Predictions of a model fitted to DFT for real and hypothetical materials (not first-principles results)

FeHf on amorphous HfSiO4 by ML-r2SCAN meta-GGA (remark: a learned potential made the glass; this method failed a lab check) => effective work function 3.98 eV
crystalline Zr3ScN4 electrode on a-ZrO2 by ML-r2SCAN meta-GGA (remark: a learned potential made the glass; this method failed a lab check) => effective work function 3.44 eV
Tc3Ag electrode on a-Al2O3, interfacial oxygen 7 nm⁻² by ML-r2SCAN meta-GGA (remark: a learned potential made the glass; this method failed a lab check) => effective work function 5.44 eV
Mg3W electrode on a-Al2O3, interfacial oxygen 4.5 nm⁻² by ML-r2SCAN meta-GGA (remark: a learned potential made the glass; this method failed a lab check) => effective work function 3.32 eV
Be3Ir on amorphous ZrO2 by ML-r2SCAN meta-GGA (remark: a learned potential made the glass; this method failed a lab check) => effective work function 3.75 eV
crystalline Hf3TaC4 electrode on a-ZrO2, interfacial oxygen 2 nm⁻² by ML-r2SCAN meta-GGA (remark: a learned potential made the glass; this method failed a lab check) => effective work function 4.65 eV
crystalline La3ZrN4 electrode on a-Al2O3 by ML-r2SCAN meta-GGA (remark: a learned potential made the glass; this method failed a lab check) => effective work function 3.25 eV
crystalline RhTa electrode on a-Al2O3 by ML-r2SCAN meta-GGA (remark: a learned potential made the glass; this method failed a lab check) => effective work function 4.25 eV
CrSr on amorphous HfO2 by ML-r2SCAN meta-GGA (remark: a learned potential made the glass; this method failed a lab check) => effective work function 3.27 eV
Hf3Bi on amorphous HfO2 by ML-r2SCAN meta-GGA (remark: a learned potential made the glass; this method failed a lab check) => effective work function 3.41 eV
Pd3Ta electrode on a-ZrO2, interfacial oxygen 7 nm⁻² by ML-r2SCAN meta-GGA (remark: a learned potential made the glass; this method failed a lab check) => effective work function 5.00 eV
largely disordered RuSr electrode on a-HfO2 by ML-r2SCAN meta-GGA (remark: a learned potential made the glass; this method failed a lab check) => effective work function 3.38 eV
Ru3Sr electrode on a-Al2O3, interfacial oxygen 7 nm⁻² by ML-r2SCAN meta-GGA (remark: a learned potential made the glass; this method failed a lab check) => effective work function 3.58 eV
Mo3Ca electrode on a-ZrO2 by ML-r2SCAN meta-GGA (remark: a learned potential made the glass; this method failed a lab check) => effective work function 3.55 eV
AlHf electrode on a-Al2O3 by ML-r2SCAN meta-GGA (remark: a learned potential made the glass; this method failed a lab check) => effective work function 3.73 eV
Mg3La electrode on a-HfSiO4 by ML-r2SCAN meta-GGA (remark: a learned potential made the glass; this method failed a lab check) => effective work function 3.62 eV